Estimates for ideal, clean interfaces

* LaZn(110) [Pm-3m] grown on NiAl(110) [Pm-3m]: ML-predicted r2SCAN+rVV10 work of separation per unit area 2.34 J/m^2